Output of a DFT surrogate for materials that may not exist

[ML-r2SCAN] aluminum containing dissolved iodine at 550 kelvin: free energy of segregation to grain boundaries = -1.79 eV
[ML-r2SCAN] silver containing dissolved magnesium at 800 kelvin: free energy of segregation to grain boundaries = -0.13 eV
[ML-r2SCAN] silver containing dissolved antimony at 550 kelvin: free energy of segregation to grain boundaries = -0.17 eV
[ML-r2SCAN] aluminum containing dissolved beryllium at 550 kelvin: free energy of segregation to grain boundaries = -0.38 eV
[ML-r2SCAN] rhodium containing dissolved palladium at 500 kelvin: free energy of segregation to grain boundaries = -0.24 eV
[ML-r2SCAN] tantalum containing dissolved tungsten at 850 kelvin: free energy of segregation to grain boundaries = -0.12 eV
[ML-r2SCAN] cobalt containing dissolved palladium at 600 kelvin: free energy of segregation to grain boundaries = -0.31 eV
[ML-r2SCAN] Si solute in hcp Co at 700 K: free energy of segregation to grain boundaries = -0.25 eV
[ML-r2SCAN] In in Ti at 400 K: free energy of segregation to grain boundaries = -0.24 eV
[ML-r2SCAN] palladium containing dissolved zinc at 850 kelvin: free energy of segregation to grain boundaries = -0.11 eV
[ML-r2SCAN] P solute in hcp Co at 400 K: free energy of segregation to grain boundaries = -0.84 eV
[ML-r2SCAN] Sn in Ag at 750 K: free energy of segregation to grain boundaries = -0.13 eV
[ML-r2SCAN] copper containing dissolved tellurium at 700 kelvin: free energy of segregation to grain boundaries = -0.93 eV
[ML-r2SCAN] titanium containing dissolved ruthenium at 550 kelvin: free energy of segregation to grain boundaries = -0.54 eV
[ML-r2SCAN] silver containing dissolved manganese at 600 kelvin: free energy of segregation to grain boundaries = -0.01 eV
[ML-r2SCAN] Y in Pt at 850 K: free energy of segregation to grain boundaries = -0.67 eV